Predictions of a model fitted to DFT for possibly hypothetical materials.

We ran ML-r²SCAN+rVV10 on cubic GeTe(100) on a tetragonal Ag2BaGeS4(100) substrate and found that its interfacial dipole energy is -0.19 eV.
We ran ML-r²SCAN+U on V4CrFe3O16 (space group No. 10) and found that its electron effective mass for density of states calculations is 10.5 mₑ.